Rough figures, taken from calculations and perturbed at random

* Si (Fd-3m), S migration by the vacancy mechanism, diamond-cubic, on Si's site, paired with a vacancy of Si, charge +1, unpaired electrons: 1: approximate r2SCAN meta-GGA (remark: The lowest form's or the saddle's largest moves, in the smaller cell and then in HSE06, add up to over 0.8 Å, so HSE06's value is less sure) migration barrier in all three dimensions 1.93 eV
* rutile GeO2, interstitial Mn (Mn_i) diffusion, q = +1, unpaired electrons: 4: approximate HSE06 hybrid DFT (remark: At the lowest form or the saddle a carrier is only weakly bound, and spreads over much of the supercell) E_mig along [0 0 1] 0.82 eV
* corundum Al2O3, diffusion of the F_O-V_O complex, q = +1: approximate HSE06 hybrid DFT (remark: At the highest saddle the closed shell isn't the lowest electronic state) migration barrier in all three dimensions 4.72 eV
* anatase TiO2, diffusion of the Cl_O-V_O complex, q = +3: approximate r2SCAN meta-GGA (remark: The r2SCAN search in 96 sites also met a path whose top is at only about 1.5 eV) migration barrier in all three dimensions 1.8 eV
* zinc blende ZnS, interstitial Sb (Sb_i) diffusion, q = -1: approximate r2SCAN meta-GGA (remark: In r2SCAN a form with the displaced host atom further from the guest, or the host further rearranged, lies up to 0.2 eV below the lowest compact form) migration barrier in all three dimensions 0.5 eV
* ZnSe, interstitial P (P_i) diffusion, q = -1: approximate HSE06 hybrid DFT migration barrier in all three dimensions 0.67 eV
* 4H-SiC, interstitial Mo (Mo_i) diffusion, q = +1, unpaired electrons: 1: approximate r2SCAN meta-GGA energy barrier for migration within the (0 0 1) plane 2.93 eV
* GaSb, interstitial P (P_i) diffusion, q = +1: approximate r2SCAN meta-GGA migration barrier in all three dimensions 0.42 eV
* GaP, diffusion of the Mg_Ga-V_Ga complex, q = -4: approximate r2SCAN meta-GGA (remark: The guest and the vacancy have formal charges of one sign, so they may repel, and be kept together only by the definition; In r2SCAN a form with the empty site further from the guest, or the host further rearranged, lies up to 0.3 eV below the lowest compact form; The r2SCAN search in 216 sites also met a path whose top is at only about 1.8 eV) migration barrier in all three dimensions 2.3 eV
* GaN (P63mc), Hf migration by the vacancy mechanism, wurtzite, on Ga's site, paired with a vacancy of Ga, charge -2: approximate r2SCAN meta-GGA energy barrier for migration within the (0 0 1) plane 3.13 eV
* hexagonal BN, interstitial Pd (Pd_i) diffusion, q = 0: approximate HSE06 hybrid DFT energy barrier for migration within the (0 0 1) plane 0.37 eV
* In2O3 (Ia-3), Fe migration by the interstitial mechanism, bixbyite, charge +2, unpaired electrons: 4: approximate r2SCAN meta-GGA migration barrier in all three dimensions 1.1 eV